Estimates for ideal, clean interfaces

Compound; Functional; Remark; Result
orthorhombic YGe3(001) on top of orthorhombic Ru5Si3(010); ML-predicted r2SCAN+rVV10; -; interface separation energy 3.2 J m⁻²
CsCl-type HoMg(110) on top of trigonal SrZn2As2(0001); ML-predicted r2SCAN+rVV10; this method failed a lab check: work of separation; interface separation energy 1.9 J m⁻²
P41212 Ti5Si4(001) on P42/mnm MoO2(100); ML-predicted r2SCAN+rVV10; -; interface separation energy 2.4 J m⁻²
Pm-3m TbHg(100) on Fd-3m ZrW2(100); ML-predicted r2SCAN+rVV10; -; interface separation energy 3.7 J m⁻²
Cu3Au(111) in contact with Ni2B(112); ML-predicted r2SCAN+rVV10; this method has passed no lab check, and failed one on pairs that react; work of interfacial separation per unit area 3.5 J m⁻²
cubic LaNi2(111) on top of cubic CdTe(111)B; ML-predicted r2SCAN+rVV10; this method failed a lab check: work of separation; interface separation energy 2 J m⁻²
orthorhombic BaPd(111) on top of orthorhombic PtSi(100); ML-predicted r2SCAN+rVV10; -; interface separation energy 2.2 J m⁻²
CuAu-I-type MnPt(101) on top of tetragonal MnF2(101); ML-predicted r2SCAN+rVV10; this method failed a lab check: work of separation; interface separation energy 1.3 J m⁻²
orthorhombic CaTiO3(100) on top of trigonal BaSb2O6(10-11); ML-predicted r2SCAN+rVV10; -; interface separation energy 0.9 J m⁻²
Sr(111) in contact with Mo2N(100); ML-predicted r2SCAN+rVV10; this method has passed no lab check, and failed one on pairs that react; work of interfacial separation per unit area 1.8 J m⁻²
hexagonal Nb2GaC(0001) on top of hexagonal VB2(10-11); ML-predicted r2SCAN+rVV10; -; interface separation energy 5 J m⁻²
Cr(110) in contact with Al-terminated LiAlO2(101); ML-predicted r2SCAN+rVV10; this method failed a lab check: a work of adhesion's change between two substrates; work of interfacial separation per unit area 1.9 J m⁻²